Compound; Space group; Functional; Transverse sound speed [km/s]
PdGe2; Pnnm, #58; ML-r²SCAN; 2.39
AgSc6Se3Te2; C2/m; ML-r²SCAN; 2.70
Y6AuMn; Pm-3; ML-r²SCAN; 2.08
KAlSe2; I4/mcm; ML-r2SCAN+rVV10; 2.28
PdCuIrZn; Pmmm, #47; ML-r²SCAN; 2.19
Ba4Sc3Zn; P4/mmm; ML-r²SCAN; 1.80
YInTe2; R-3m; ML-r2SCAN+rVV10; 1.98
SrNiIrAs2; I-4m2, #119; ML-r²SCAN; 1.76
NpSTe; P4/nmm, #129; ML-r²SCAN; 2.01
KTaFe9Te8O2; Pmm2, #25; ML-r²SCAN; 1.59
Ba6PtS5; C2/m, #12; ML-r²SCAN; 2.22
V5Nb3; P-1, #2; ML-r²SCAN; 2.31
Sr6Sb3O2; I4/mmm, #139; ML-r2SCAN+rVV10; 2.08
Cr6Bi2Pt3S15; P-4m2; ML-r2SCAN+rVV10; 2.20
La2H10F10N2Np2; C2/c, #15; ML-r2SCAN+rVV10; 2.05
La14CuGePt6Au4; Imm2, #44; ML-r²SCAN; 1.41
YHfF7; P21/c, #14; ML-r²SCAN; 2.76
Zr3TaV4; P4/mmm, #123; ML-r²SCAN; 2.49
Cs2As7I; P21/m, #11; ML-r2SCAN+rVV10; 1.38
Mn2HfO6; C2/m, #12; ML-r2SCAN+rVV10; 3.84
Zn2InBO5; P63/mmc, #194; ML-r²SCAN; 3.08
SeSc4N3; P63/mmc, #194; ML-r²SCAN; 5.07
Fe5Tl3; Cmmm, #65; ML-r²SCAN; 1.41
SrCa2Al9; R-3m, #166; ML-r²SCAN; 3.57